Rough figures, taken from calculations and perturbed at random

- α-quartz GeO2, Al(Ge)–V(O) center: approximate HSE06 trap level Et − Ev (+/0) 3.04 eV
- 2H-WSe2, P(Se)–Ta(W) center: approximate HSE06 E_bind for (P(Se)–Ta(W))[0] formed from P(Se)[0] + Ta(W)[-] + h⁺ (positive if bound) 0.54 eV
- β-Ga2O3 (C2/m), Cl on O's site next to S on O's site: approximate HSE06 trap level Et − Ev (3+/+) 1.88 eV
- YF3 (Pnma), Hf hopping between interstitial positions, orthorhombic, doubly positive: approximate HSE06 (remark: At the highest saddle the closed shell isn't the lowest electronic state) barrier to migration in the [0 1 0] direction 1.1 eV
- Si, N(Si)–Zn(Si) center: approximate HSE06 trap level Et − Ev (0/-) -0.04 eV
- AlAs, Sn hopping between interstitial positions, doubly positive: approximate HSE06 Em (3D) 0.68 eV
- HfO2 (Pca2_1), V(Hf)–V(O) center: approximate HSE06 (remark: v_Hf–v_O(-6) may not be converged; v_Hf(-4) may not be converged; v_Hf can rearrange into a lower defect) E_bind for (V(Hf)–V(O))[6-] formed from V(Hf)[4-] + V(O)[2-] (positive if bound) -0.58 eV
- α-Al2O3 (R-3c), Ca on Al's site next to N on O's site: approximate HSE06 trap level Et − Ev (-/2-) 4.36 eV
- Si3N4 (P63/m), Br migration by the interstitial mechanism, β-phase, charge +1: approximate r2SCAN barrier to migration in the [0 0 1] direction 0.17 eV
- SiC (F-43m), vacancy-mediated N diffusion on the Si sublattice, 3C, singly negative, unpaired electrons: 2: approximate r2SCAN Em (3D) 6.45 eV
- monoclinic ZrO2, Ge(Zr)–O(i) center: approximate HSE06 E_bind for Fermi level at the host's own trapped hole's level (positive if bound) 0.09 eV
- HfZrO4 (Pc), Ga(Hf)–Ga(Hf) center, long-range-ordered alloy: approximate HSE06 (remark: the host may rearrange around Ga_Hf–Ga_Hf(+1); a lower state of Ga_Hf–Ga_Hf(+1) may be missing; the host may rearrange around Ga_Hf(+1)) E_bind for (Ga(Hf)–Ga(Hf))[+] formed from Ga(Hf)[0] + Ga(Hf)[+] (positive if bound) 1.38 eV
- CdTe, Na(Cd)–P(Te) center: approximate HSE06 (remark: the host may rearrange around Na_Cd–P_Te(0); a lower state of Na_Cd–P_Te(0) may be missing) trap depth Ec − Et (0/-) 0.83 eV
- A-La2O3, Ge(La)–Hf(La) center: approximate HSE06 (remark: the host may rearrange around Ge_La–Hf_La(0)) trap level Et − Ev (2+/0) 3.84 eV
- rutile SnO2, Zn(Sn)–H(i) center: approximate HSE06 E_bind for (Zn(Sn)–H(i))[-] formed from Zn(Sn)[2-] + H(i)[+] (positive if bound) 1.09 eV
- rhombohedral LaAlO3, F(O)–N(O) center: approximate HSE06 (remark: the host may rearrange around F_O–N_O(+2)) trap level Et − Ev (2+/+) 1.06 eV
- alpha-quartz SiO2 (P3221), S on O's site next to Zr on Si's site: approximate HSE06 (remark: S_O–Zr_Si(+3) may not be converged; the host may rearrange around S_O–Zr_Si(+2)) trap depth Ec − Et (3+/2+) 7.37 eV
- C (Fd-3m), Be(C)–H(i) center: approximate HSE06 (remark: at or just beyond a band edge in HSE06) trap depth Ec − Et (+/0) 5.75 eV
- InGaZnO4 (P2/m), N(O)–V(Ga) center, long-range-ordered alloy: approximate HSE06 (remark: v_Ga can rearrange into a lower defect) E_bind for (N(O)–V(Ga))[3-] formed from N(O)[0] + V(Ga)[3-] (positive if bound) -0.19 eV
- ZnTe (F-43m), N on Te's site next to P on Te's site: approximate HSE06 E_bind for Fermi energy at mid-gap (positive if bound) -0.49 eV
- AlN, Sc(Al)–N(i) center: approximate HSE06 E_bind for (Sc(Al)–N(i))[3-] formed from Sc(Al)[0] + N(i)[3-] (positive if bound) 1 eV
- cubic BAs (F-43m), interstitial H next to interstitial H: approximate HSE06 E_bind for Fermi energy at the valence band edge (positive if bound) 0.6 eV
- zinc-blende SiGe, P(Ge)–P(Si) center, long-range-ordered alloy: approximate HSE06 (remark: P_Ge–P_Si can rearrange into a lower defect; P_Si(+1) can rearrange into a lower defect) E_bind for neutral defects (positive if bound) 0.44 eV
- sinoite (Si2N2O), C(N)–P(Si) center: approximate HSE06 E_bind for (C(N)–P(Si))[+] formed from C(N)[0] + P(Si)[+] (positive if bound) 0.38 eV